Output of a DFT surrogate (not first-principles results)

According to ML-HSE06, the (10-14) surface of Ba3Co2O8 in R-3m (from the bulk band edges) has a VBM depth below vacuum of 6.50 eV.
According to ML-r2SCAN+rVV10, the (001) surface of CsKLi4Sb2 in Pmm2 (from the bulk band edges) has a VBM depth below vacuum of 1.72 eV.
At the ML-r2SCAN+rVV10 level, the (001) surface of RbLi2Sc3O6 in P2/m (from the bulk band edges) shows a VBM depth below vacuum of 2.05 eV.
According to ML-r²SCAN, KNp(SO$_4$)$_2$ (01$\bar{1}$) in P$\bar{1}$ (from the bulk band edges) has a VBM depth below vacuum of 5.37 eV.
According to ML-r2SCAN+rVV10, HgTe$_3$ (100) in P2$_1$/m (from the bulk band edges) has a VBM depth below vacuum of 4.87 eV.
At the ML-HSE06 level, the (10-14) surface of BaHf(BO3)2 in R-3c (from the bulk band edges) shows a VBM depth below vacuum of 7.60 eV.
According to ML-HSE06, Na$_3$AlTe$_3$ (100) in Cmc2$_1$ (from the bulk band edges) has a VBM depth below vacuum of 5.12 eV.
According to ML-r²SCAN, the (02-3) surface of TiGe4O10 in P-1 (from the bulk band edges) has a VBM depth below vacuum of 8.16 eV.
According to ML-HSE06, Sr$_2$Zn(OH)$_6$ (100) in P2$_1$/c (from the bulk band edges) has a VBM depth below vacuum of 6.13 eV.
According to ML-HSE06, NiV$_2$O$_6$ (0001) in P$\bar{3}$1m (from the bulk band edges) has a VBM depth below vacuum of 7.98 eV.
According to ML-r²SCAN, CaHg$_2$O$_3$ (101) in C2 (from the bulk band edges) has a VBM depth below vacuum of 5.66 eV.
At the ML-HSE06 level, K$_2$Se$_2$O$_5$ (01$\bar{1}$) in P1 (from the bulk band edges) shows a VBM depth below vacuum of 6.31 eV.
At the ML-HSE06 level, the (110) surface of KBaUS4 in I4mm (from the bulk band edges) shows a VBM depth below vacuum of 5.88 eV.
At the ML-r2SCAN+rVV10 level, the (013) surface of ScAsSe3 in Pnma (from the bulk band edges) shows a VBM depth below vacuum of 5.48 eV.
According to ML-HSE06, SrCaFe$_2$O$_5$ (001) in Pna2$_1$ (from the bulk band edges) has a VBM depth below vacuum of 5.86 eV.
At the ML-r²SCAN level, Sr$_2$Cu$_2$O$_3$ (111) in C2/m (from the bulk band edges) shows a VBM depth below vacuum of 4.01 eV.
According to ML-r²SCAN, the (130) surface of Sc2Ti2O7 in C2/m (from the bulk band edges) has a VBM depth below vacuum of 7.50 eV.
At the ML-r2SCAN+rVV10 level, BiAsS$_3$ (001) in Pnma (from the bulk band edges) shows a VBM depth below vacuum of 5.71 eV.
According to ML-r2SCAN+U, Co$_3$(BiO$_3$)$_2$ (011) in Pnnm (from the bulk band edges) has a VBM depth below vacuum of 4.98 eV.
At the ML-r2SCAN+rVV10 level, KLiSn$_2$Te$_3$ (10$\bar{1}$2) in P6$_3$mc (from the bulk band edges) shows a VBM depth below vacuum of 4.32 eV.
At the ML-HSE06 level, HIn$_2$SbO$_6$ (010) in P2$_1$/c (from the bulk band edges) shows a VBM depth below vacuum of 8.54 eV.
At the ML-HSE06 level, the (20-1) surface of Ba2LaSbO6 in C2/m (from the bulk band edges) shows a VBM depth below vacuum of 4.32 eV.
According to ML-HSE06, FeI$_3$ (110) in Pm$\bar{3}$m (from the bulk band edges) has a VBM depth below vacuum of 6.64 eV.
According to ML-r2SCAN+rVV10, the (001) surface of In2(Ac2O4)(SeO3)2·4H2O in P-1 (from the bulk band edges) has a VBM depth below vacuum of 6.77 eV.
According to ML-HSE06, LiMg$_7$V$_{15}$AsO$_{32}$ (1$\bar{1}$1) in P1 (from the bulk band edges) has a VBM depth below vacuum of 4.82 eV.
According to ML-r²SCAN, SiO$_2$ (010) in P$\bar{1}$ (from the bulk band edges) has a VBM depth below vacuum of 9.69 eV.
At the ML-r2SCAN+rVV10 level, BiPSe$_3$ (001) in Pnma (from the bulk band edges) shows a VBM depth below vacuum of 5.37 eV.
According to ML-r2SCAN+U, Mg$_{14}$NiMnO$_{16}$ (001) in P4/mmm (from the bulk band edges) has a VBM depth below vacuum of 3.84 eV.
At the ML-HSE06 level, CdSb$_2$I$_2$ (10$\bar{1}$4) in R$\bar{3}$m (from the bulk band edges) shows a VBM depth below vacuum of 5.26 eV.
According to ML-r²SCAN, BiFeO$_3$ (011) in Pnma (from the bulk band edges) has a VBM depth below vacuum of 5.22 eV.
According to ML-HSE06, AgReF$_6$ (110) in P4$_2$/mcm (from the bulk band edges) has a VBM depth below vacuum of 7.95 eV.
According to ML-HSE06, the (001) surface of SrYCuSe2O in Cmcm (from the bulk band edges) has a VBM depth below vacuum of 4.97 eV.